Approximate values from a learned model for known or invented materials (not simulated directly):

| compound | space group | case | theory | remark | result |
|---|---|---|---|---|---|
| Cu10Mn2Fe3Sn5O20 | I222 | - | ML-r2SCAN meta-GGA | - | mh* 11.5 m_0 |
| GaN(0001) covered by Fe₃Si | - | - | ML-r2SCAN with HSE06 band edges | this method failed a lab check | Schottky barrier height for electrons 1.06 eV |
| SiTe4Pt3O20 | Pna21 | - | ML-r2SCAN and r2SCAN+rVV10 | - | static k value 9.9 |
| cubic LiPdAu₂(331) | Fm3̄m, No. 225 | - | ML-DFT (PBEsol) | - | WF 4.53 eV |
| NaCl-type ThP(100) on tetragonal Ba₂OTe(001) | - | - | ML-r2SCAN+rVV10 with HSE06 band edges | this method failed a lab check | Schottky barrier height for electrons 0.24 eV |
| hexagonal NaBeSb | P6₃/mmc, No. 194 | Sb_Be | ML-r2SCAN with HSE06 band edges | further charges may be stable | charge-state transition level (+/0) referenced to the VBM 0.56 eV |
| Ba10Bi4O3 | I4/mmm | (105) surface | ML-DFT (PBEsol) | - | WF 2.32 eV |
| tetragonal Yb₃Ta₄Al₂Zn₃Bi₆ | P4/nmm, No. 129 | - | ML-r2SCAN meta-GGA | - | predicted electronic band gap 0.00 eV |
| tetragonal Bi₅Zr₂Sb | I4/mcm, No. 140 | - | ML-r2SCAN meta-GGA | - | bulk modulus 61 GPa |
| hexagonal CrPd₂(101̄2) | P6₃/mmc, No. 194 | - | ML-r2SCAN meta-GGA | - | DFT-r2SCAN adsorption energy of atomic oxygen -0.88 eV |
| K0.5Na0.5SbO3/LaAlO3 on PrScO3(001) | - | - | an ML model of a dielectric-dependent hybrid with spin–orbit coupling | this method failed a lab check | valence band offset (K₀.₅Na₀.₅SbO₃ relative to LaAlO₃) -0.53 eV |
| orthorhombic Ga₂Al₂As₂O₉ | Pbam, No. 55 | Cl_O, in the growth limit that most favours this defect | ML-r2SCAN with HSE06 band edges | further charges may be stable | defect formation energy at mid-gap 1.83 eV |
| Pb8In15GaO40 | Cm | - | ML-r2SCAN meta-GGA | - | static k value 14.7 |
| amorphous Ta83Zr17 oxide | - | - | ML-r2SCAN with HSE06's shift | a learned potential made the glass; this method failed a lab check | predicted optical gap E_opt from Tauc extrapolation 4.69 eV |
| FeHf electrode on SiO₂ | - | - | ML-r2SCAN meta-GGA | a learned potential made the glass | unrelaxed interfacial separation energy per unit area 2.42 J m-2 |
| IrNbCl6 | P312 | (0001) surface | ML-r2SCAN+rVV10 | - | VBM depth below vacuum 5.92 eV |
| amorphous As37Ge15Te48 | - | - | ML-r2SCAN+rVV10 | a learned potential made the glass | density 5.23 g/cm3 |
| amorphous As91Ta9 oxide | - | - | ML-r2SCAN meta-GGA | a learned potential made the glass | predicted E_gap (incl. tail states) 3.27 eV |
| Y11AgGa20O48 | C2 | - | ML-HSE06 hybrid DFT | - | high-frequency relative permittivity 4.00 |
| V2Te3O3 | Pmm2 | - | ML-HSE06 hybrid DFT | - | predicted electronic band gap 0.00 eV |
| orthorhombic Ba₃InAlSi₂ | Imm2, No. 44 | - | ML-r2SCAN meta-GGA | - | bulk modulus 35.7 GPa |
| Ti2Pd2SnSi | Pm | Sn vacancy | ML-r2SCAN with HSE06 band edges | further charges may be stable | charge-state transition level (+/0) referenced to the VBM 0.43 eV |
| Si₀.₆₆Sc₀.₁₈Al₀.₁₆O₁.₈₃ glass | - | - | ML-HSE06 hybrid DFT | a learned potential made the glass | predicted E_gap (incl. tail states) 5.70 eV |
| B₀.₄₃C₀.₅₇ glass (2.258 g/cm3) | - | - | ML-r2SCAN+rVV10 | a learned potential made the glass | Young's modulus 269 GPa |